orthorhombic GaSbO4 in No. 65
functional: ML-r2SCAN, quasi-harmonic to first order
average linear CTE at 300 K (r2SCAN): 5.3 ×10⁻⁶ K⁻¹

trigonal intermetallic MnAlSn in No. 156
functional: ML-r2SCAN, quasi-harmonic to first order
average linear CTE at 300 K (r2SCAN): 19.6 ×10⁻⁶ K⁻¹

tetragonal Sr3CuSbP in No. 111
functional: ML-r²SCAN
αV/3 at 300 K: 16.3 ×10⁻⁶ K⁻¹

monoclinic KAuPSeS2 in No. 12
functional: ML-r2SCAN+rVV10
αV/3 at 300 K: 23.1 ×10⁻⁶ K⁻¹

TaIr2 in P6222
functional: ML-r²SCAN
αV/3 at 300 K: 6.5 ×10⁻⁶ K⁻¹

cubic SnN (tin nitride) in No. 225
functional: ML-r2SCAN, quasi-harmonic to first order
average linear CTE at 300 K (r2SCAN): 13.7 ×10⁻⁶ K⁻¹

orthorhombic La2PdN (lanthanum palladium nitride) in No. 63
functional: ML-r2SCAN, quasi-harmonic to first order
average linear CTE at 300 K (r2SCAN): 11.1 ×10⁻⁶ K⁻¹

monoclinic intermetallic Tl7Au5 in No. 8
functional: ML-r2SCAN+rVV10, quasi-harmonic to first order
average linear CTE at 300 K (r2SCAN): 22.4 ×10⁻⁶ K⁻¹

Ag13PdAu5 in Immm
functional: ML-r2SCAN, quasi-harmonic to first order
average linear CTE at 300 K (r2SCAN): 18.3 ×10⁻⁶ K⁻¹

monoclinic BeB6C in No. 12
functional: ML-r²SCAN
αV/3 at 300 K: 3.4 ×10⁻⁶ K⁻¹

orthorhombic Ca2LaSi4 (calcium lanthanum silicide) in No. 71
functional: ML-r2SCAN, quasi-harmonic to first order
average linear CTE at 300 K (r2SCAN): 13.2 ×10⁻⁶ K⁻¹

tetragonal Ag16InB15Te32 in No. 82
functional: ML-r2SCAN, quasi-harmonic to first order
average linear CTE at 300 K (r2SCAN): 7.7 ×10⁻⁶ K⁻¹

tetragonal CoSi8Ru3 in No. 123
functional: ML-r2SCAN, quasi-harmonic to first order
average linear CTE at 300 K (r2SCAN): 7.6 ×10⁻⁶ K⁻¹

tetragonal SrAlS2 (strontium aluminum sulfide) in No. 122
functional: ML-r²SCAN
αV/3 at 300 K: 16.9 ×10⁻⁶ K⁻¹

monoclinic Ba3Sc10TiO20 (barium scandium titanium oxide) in No. 12
functional: ML-r2SCAN, quasi-harmonic to first order
average linear CTE at 300 K (r2SCAN): 8.7 ×10⁻⁶ K⁻¹

Tl2HgSe2 in Pbam
functional: ML-r2SCAN+rVV10, quasi-harmonic to first order
average linear CTE at 300 K (r2SCAN): 25.1 ×10⁻⁶ K⁻¹

CaIr5Zn7 in Imm2
functional: ML-r2SCAN, quasi-harmonic to first order
average linear CTE at 300 K (r2SCAN): 10.4 ×10⁻⁶ K⁻¹

monoclinic V3Se4 (vanadium selenide) in No. 12
functional: ML-r²SCAN
αV/3 at 300 K: 12.2 ×10⁻⁶ K⁻¹

rhombohedral Ba7Zr(BO3)6 in No. 148
functional: ML-r²SCAN
αV/3 at 300 K: 11.6 ×10⁻⁶ K⁻¹

cubic Ir2P (iridium phosphide) in No. 225
functional: ML-r²SCAN
αV/3 at 300 K: 6.5 ×10⁻⁶ K⁻¹

BiCu2AlS4 in I-42m
functional: ML-r²SCAN
αV/3 at 300 K: 9.1 ×10⁻⁶ K⁻¹

triclinic K2Rb2ZrSnO6 in No. 2
functional: ML-r2SCAN, quasi-harmonic to first order
average linear CTE at 300 K (r2SCAN): 15.7 ×10⁻⁶ K⁻¹

tetragonal TeS2 in No. 92
functional: ML-r²SCAN
αV/3 at 300 K: 21.8 ×10⁻⁶ K⁻¹

rhombohedral Mg2Sc3CrS8 (magnesium scandium chromium sulfide) in No. 166
functional: ML-r²SCAN
αV/3 at 300 K: 6.8 ×10⁻⁶ K⁻¹

orthorhombic ScTiCoB6 (scandium titanium cobalt boride) in No. 51
functional: ML-r2SCAN, quasi-harmonic to first order
average linear CTE at 300 K (r2SCAN): 6.2 ×10⁻⁶ K⁻¹

rhombohedral YLu3Si3C5 in No. 161
functional: ML-r²SCAN
αV/3 at 300 K: 6.4 ×10⁻⁶ K⁻¹

Zn2InN in R-3m
functional: ML-r2SCAN, quasi-harmonic to first order
average linear CTE at 300 K (r2SCAN): 18.3 ×10⁻⁶ K⁻¹

monoclinic Li18Cd3Ag17BiPd8 in No. 8
functional: ML-r²SCAN
αV/3 at 300 K: 22.0 ×10⁻⁶ K⁻¹

hexagonal Ti2CrN (titanium chromium nitride) in No. 194
functional: ML-r²SCAN
αV/3 at 300 K: 7.5 ×10⁻⁶ K⁻¹

trigonal Mg3As2 (magnesium arsenide) in No. 164
functional: ML-r2SCAN+rVV10, quasi-harmonic to first order
average linear CTE at 300 K (r2SCAN): 15.8 ×10⁻⁶ K⁻¹

trigonal Nd6Ti4In3N7 (neodymium titanium indium nitride) in No. 156
functional: ML-r2SCAN, quasi-harmonic to first order
average linear CTE at 300 K (r2SCAN): 8.7 ×10⁻⁶ K⁻¹

MgSe in F-43m
functional: ML-r2SCAN+rVV10, quasi-harmonic to first order
average linear CTE at 300 K (r2SCAN): 5.4 ×10⁻⁶ K⁻¹